Surrogate-model predictions

According to surrogate r2SCAN+rVV10, a film of cubic Ca (110) on hexagonal YCuO<sub>2</sub> (11-20) (remark: this method failed a lab check: work of separation) has an interfacial work of separation of 1.25 J m⁻².

According to surrogate r2SCAN+rVV10, Ccce AuSn4(001) on I4/mmm ZrH2(101) has an interfacial work of separation of 1.36 J m⁻².

At the surrogate r2SCAN+rVV10 level, F-43m ZnTe(110) on F-43m AlSb(100) shows an interfacial work of separation of 0.72 J m⁻².

According to surrogate r2SCAN+rVV10, a film of rhombohedral Bi (01-12) on TiSi<sub>2</sub> (111) [Fddd] has an interfacial work of separation of 0.96 J m⁻².

According to surrogate r2SCAN+rVV10, Ia-3 Mg3P2(110) on F-43m LiAlGe(110) has an interfacial work of separation of 1.8 J m⁻².

At the surrogate r2SCAN+rVV10 level, a film of tetragonal WSi<sub>2</sub> (101) on rhombohedral RbErS<sub>2</sub> (10-14) (remark: this method failed a lab check: work of separation) shows an interfacial work of separation of 0.78 J m⁻².

According to surrogate r2SCAN+rVV10, a film of β-Co (111) on MoSi2-type OsAl<sub>2</sub> (001) (remark: this method failed a lab check: work of separation) has an interfacial work of separation of 3.49 J m⁻².

According to surrogate r2SCAN+rVV10, Cmcm TaB(111) on P63/mmc Sr(0001) has an interfacial work of separation of 2.07 J m⁻².

According to surrogate r2SCAN+rVV10, a Mo (110)/BeO (11−20) (wurtzite structure) stack (remark: this method failed a lab check: a work of adhesion's change between two substrates) has an interfacial work of separation of 1.31 J m⁻².

At the surrogate r2SCAN+rVV10 level, a film of hexagonal Ta<sub>5</sub>N<sub>6</sub> (0001) on α-Ga (001) shows an interfacial work of separation of 2.48 J m⁻².

At the surrogate r2SCAN+rVV10 level, a film of orthorhombic SrSn (111) on trigonal CaMg<sub>2</sub>N<sub>2</sub> (0001) (remark: this method failed a lab check: work of separation) shows an interfacial work of separation of 0.72 J m⁻².

At the surrogate r2SCAN+rVV10 level, a film of GdFeO3-type SrRuO<sub>3</sub> (010) on orthorhombic IrGe (001) shows an interfacial work of separation of 1.92 J m⁻².

According to surrogate r2SCAN+rVV10, a film of trigonal Zr<sub>5</sub>Te<sub>6</sub> (11-20) on tetragonal TaAs (001) has an interfacial work of separation of 3.11 J m⁻².

At the surrogate r2SCAN+rVV10 level, a film of monoclinic LuNbO<sub>4</sub> (010) on rhombohedral Bi<sub>2</sub>Se<sub>3</sub> (0001) shows an interfacial work of separation of 0.26 J m⁻².

According to surrogate r2SCAN+rVV10, an Au (001)/HfSi<sub>2</sub> (101) (C49 structure) stack (remark: this method has passed no lab check, and failed one on pairs that react) has an interfacial work of separation of 2.59 J m⁻².

According to surrogate r2SCAN+rVV10, P6/mmm ThNi2(0001) on Pnma BaCl2(001) (remark: this method failed a lab check: work of separation) has an interfacial work of separation of 0.65 J m⁻².